A fitted model's guesses for possibly hypothetical materials (not simulated directly):

[ML-r2SCAN+rVV10] Sr₂HfS₄ (P2₁/m, #11): E_form = -2.1 eV atom⁻¹
[ML-r²SCAN] Ca₅O₄(O₂) (C2/m, #12), (3 0 1̄) surface plane: ionization potential = 4.2 eV
[ML-r²SCAN] SrPd9Zn4 (Cmcm): ρ(300 K) = 16 μΩ·cm
[ML-r2SCAN+rVV10] K₂LiAgTe₂ (0 1 0) surface (Ibam, #72): surface energy γ = 0.3 J/m^2
[ML-r2SCAN+rVV10] glassy Si–B–O–N (22.8 at.% Si, 13.4 at.% B, 60 at.% O and 3.8 at.% N) (remark: a learned potential made the glass): tensile modulus = 52 GPa
[ML-r2SCAN+U on a learned potential's paths] nickel fluorosilicate (NiSiF₆) (R3̄, #148), F diffusion via vacancies, ion charge: -1, path: the easiest: E_m = 0.8 eV
[ML-r²SCAN] La₂AgSb₃ (P4̄m2, #115): ρ(300 K) = 40 μΩ·cm
[ML-r2SCAN and HSE06] Bi2In4O9 (Pbam): high-frequency dielectric constant = 4.3
[ML-r2SCAN and r2SCAN+rVV10] Sr₆Te₅Se (C2/m, #12): high-frequency dielectric constant = 5.3
[ML-r²SCAN] Be₂ZnReO₆ (P2₁, #4): CBM effective mass = 5 mₑ
[ML-r²SCAN] Y₅GaSe₅ (C2/m, #12): ρ(300 K) = 53 μΩ·cm
[ML-r2SCAN+rVV10] CaRh₂O₄ (Pnma, #62): shear elastic modulus = 91 GPa
[ML-r²SCAN] Sr₂AlO₃Cl (P4/nmm, #129): isotopically pure average lattice thermal conductivity at 300 K (r2SCAN, BTE) = 6 W/m-K
[ML-r²SCAN] NbPd deposited on amorphous ZrO₂ (remark: a learned potential made the glass; this method failed a lab check): WF_eff = 4.1 eV
[ML-r²SCAN] Co₂Pd₅Zn (0 3 1) surface (Pbam, #55): surface energy γ = 1.6 J/m^2
[ML-r2SCAN+U] Ba7SnTa32O88 (P312), (0001) surface: surface energy γ = 0.7 J/m^2